crystal, theory, valence offset (film less substrate) [eV]
cubic AlP (110) deposited on trigonal CaI₂ (0001), ML-r²SCAN+rVV10 with HSE06 band edges, 0.69
"orthorhombic CoAsS (120) deposited on cubic BaSnO₃ (100), fit 2", ML-r²SCAN+rVV10 with HSE06 band edges, 1.00
tetragonal AlInAs₂ (100) [zincblende (110)] deposited on tetragonal MgF₂ (101), ML-r²SCAN+rVV10 with HSE06 band edges, 6.03
"distorted antiperovskite Ca₃AsN (001) deposited on tetragonal SnO₂ (110), fit 2", ML-r²SCAN+rVV10 with HSE06 band edges, 3.41
tetragonal CuInS₂ (110) deposited on cubic SrTiO₃ (110), ML-r²SCAN+rVV10 with HSE06 band edges, 2.26
cubic Na₂S (110) deposited on orthorhombic Au₂O₃ (010), ML-r²SCAN+rVV10 with HSE06 band edges, -0.12
"TiO₂ (110) (P4₂/mnm) deposited on orthorhombic LaGaO₃ (100), fit 2", ML-r²SCAN+rVV10 with HSE06 band edges, 0.71
rhombohedral CaPtF₆ (011̄2) deposited on monoclinic ZrS₃ (001), ML-r²SCAN+rVV10 with HSE06 band edges, -2.48
hexagonal GaN (112̄0) deposited on trirutile-type MgTa₂O₆ (100), ML-r²SCAN+rVV10 with HSE06 band edges, 1.34
tetragonal PbTiO₃ (100) deposited on tetragonal InGaSb₂ (100) [zincblende (110)], ML-r²SCAN+rVV10 with HSE06 band edges, -2.07
cubic K₂Pt (111) deposited on cubic CaO (100), ML-r²SCAN+rVV10 with HSE06 band edges, 1.53
Pmc21 InGaN2(010) [wurtzite (10-10)] on Pnma K2SO4(100), ML-r²SCAN+rVV10 with HSE06 band edges, 2.72